Approximate values from a learned model for materials that may not exist.

Calculations on TeCuSc2Se4 in I-42m with ML-r2SCAN meta-GGA yield a polaron mass for holes of 0.90 m0.

Calculations on ZnPt2Se2S in Cmc21 with ML-r2SCAN meta-GGA yield a polaron mass for holes of 0.75 m0.

With ML-r2SCAN meta-GGA, we obtain for TcAlSi in P4/nmm a polaron mass for holes of 0.50 m0.

Calculations on cubic Tm2ZnS4 in Fd-3m, #227 with ML-r2SCAN meta-GGA yield a polaron mass for holes of 1.38 m0.

With ML-r2SCAN+rVV10 and r2SCAN, we obtain for orthorhombic Ag3NbTe2S2 in Cmm2, #35 a polaron mass for holes of 0.47 m0.

With ML-r2SCAN meta-GGA, we obtain for HfTiO4 in I41/a a polaron mass for holes of 5.1 m0.

Calculations on orthorhombic Ba2SrWN4 in Fddd, #70 with ML-r2SCAN meta-GGA yield a polaron mass for holes of 3.41 m0.

With ML-r2SCAN meta-GGA, we obtain for perovskite neodymium scandate a polaron mass for holes of 5.4 m0.